# ML estimates for real and hypothetical materials (not calculations)

ZnIn6Te (C2/m) by ML-r²SCAN -> solar absorptance of an opaque sample 22 %
Ga2AuV3 (P4/mmm) by ML-r²SCAN -> solar absorptance of an opaque sample 46 %
AgRh3S4 (P4_2/m) by ML-r²SCAN -> solar absorptance of an opaque sample 55 %
Y4Hf3AlZn2Rh2 (Pmmm) by ML-r²SCAN -> solar absorptance of an opaque sample 43 %
Hf2NbRu3 (P4/mmm) by ML-r²SCAN -> solar absorptance of an opaque sample 44 %
Ba2Au7Pt12 (P1) by ML-r²SCAN -> solar absorptance of an opaque sample 37 %
Zn2Os2S7 (Fd-3m) by ML-r²SCAN -> solar absorptance of an opaque sample 59 %
La2NbGe (P4/mmm) by ML-r²SCAN -> solar absorptance of an opaque sample 40 %
Sc3Ru4In (P4/mmm) by ML-r²SCAN -> solar absorptance of an opaque sample 41 %
LaCu3Ag (C2/c) by ML-r²SCAN -> solar absorptance of an opaque sample 37 %
W2CoGe (P4/mmm) by ML-r²SCAN -> solar absorptance of an opaque sample 41 %
YIrSc (Pnma) by ML-r²SCAN -> solar absorptance of an opaque sample 48 %
Ba2RuZnN (P4/mmm) by ML-r²SCAN -> solar absorptance of an opaque sample 41 %
Mg3Cu4In2Ga2 (P-3m1) by ML-r²SCAN -> solar absorptance of an opaque sample 25 %
KNa7Ga12Pt6Rh3 (C2/m) by ML-r²SCAN -> solar absorptance of an opaque sample 42 %
NiIrSn2 (Pnnm) by ML-r²SCAN -> solar absorptance of an opaque sample 38 %
LaAg7Zn5 (Imm2) by ML-r²SCAN -> solar absorptance of an opaque sample 24 %
LaCuPd (P-6m2) by ML-r²SCAN -> solar absorptance of an opaque sample 44 %
Gd3Sc4CoCu2Rh9 (Amm2) by ML-r²SCAN -> solar absorptance of an opaque sample 42 %
CoNi2Ga3 (Pm) by ML-r²SCAN -> solar absorptance of an opaque sample 44 %
La3Co8Ga (R3m) by ML-r²SCAN -> solar absorptance of an opaque sample 41 %
Sc3CrPt3 (R-3) by ML-r²SCAN -> solar absorptance of an opaque sample 43 %
Ni6As2Se (C2/m) by ML-r²SCAN -> solar absorptance of an opaque sample 41 %
CaLa8Ti2 (C2/m) by ML-r²SCAN -> solar absorptance of an opaque sample 32 %
Sc4In3Sn (Pmm2) by ML-r²SCAN -> solar absorptance of an opaque sample 49 %
HfTiCrTe4 (I4/mmm) by ML-r2SCAN+rVV10 -> solar absorptance of an opaque sample 61 %
Ca3Fe5Co4Ge4B3 (I23) by ML-r²SCAN -> solar absorptance of an opaque sample 46 %
Th2Pd2Pb (P4/mbm) by ML-r²SCAN -> solar absorptance of an opaque sample 43 %
WPt2Rh (P4/mmm) by ML-r²SCAN -> solar absorptance of an opaque sample 31 %
HfZrAuSe (Cmcm) by ML-r²SCAN -> solar absorptance of an opaque sample 47 %
TaCuP (Cmcm) by ML-r²SCAN -> solar absorptance of an opaque sample 47 %
Sb5Te11 (R-3m) by ML-r²SCAN -> solar absorptance of an opaque sample 32 %